The numbers that follow are not calculations or measurements: all are machine-learned estimates of what the specified method would give. Some random noise has been added.

The estimated HSE06 value of the binding energy (positive if they attract) (between neutral defects) for a missing sulfur atom neighboring silicon incorporated on the sulfur sublattice in tungstenite (tungsten disulphide) (P6₃/mmc, No. 194) is 0.4 eV.
Modelling a Co interstitial next to Hf on the La site in rhombohedral perovskite LAO with estimated HSE06, one finds that the pair binding energy (neutral defects, positive means attraction) is about 1.67 eV.
The binding energy of the complex (positive means attraction) for neutral pair from neutral constituents that estimated HSE06 assigns to the As-Fe pair (As_{O}–Fe_{i}) in orthorhombic disilicon dinitride oxide (Cmc21) is 4.31 eV.
For a substitutional Bi impurity at the C site complexed with a substitutional Co impurity at the Si site in 3C-SiC, we find the estimated HSE06 binding energy (positive if they attract) (between neutral defects) to be about 3.80 eV.
Estimated pair stabilization energy (energy saved by combining two neutral defects into a neutral complex) for an added tantalum atom on top of the layer adjacent to the N_S substitutional defect in single-layer tungsten disulfide (estimated HSE06): 1.6 eV.
Within estimated HSE06, the binding energy (separated minus paired, all defects neutral) for a single chlorine atom replacing S and iron at a site normally held by Mo in adjacent positions in the single-layer molybdenum disulfide lattice comes to 2.42 eV.
Question: For F<sub>i</sub>–N<sub>S</sub> in 2H-WS<sub>2</sub>, what is the pairing energy for neutral defects (energy cost of separating the pair) in estimated HSE06? Answer: 1.31 eV.
The estimated HSE06 number for the binding energy Eb (positive means attraction) for neutral pair from neutral constituents of the (In_Si + Scᵢ) complex in 4H-silicon carbide is about 3.7 eV.
Result for the hydrogen-sulfur pair (H_{O}–S_{O}) in cubic Y2O3, estimated HSE06 level, binding energy of the complex for neutral pair from neutral constituents (isolated defects minus complex): -0.3 eV.
Note that the estimated HSE06 binding energy (neutral pair from neutral constituents, energy released on pairing) for Cd on Si's site next to H on N's site in beta-Si3N4 (P63/m) is about 3.9 eV.
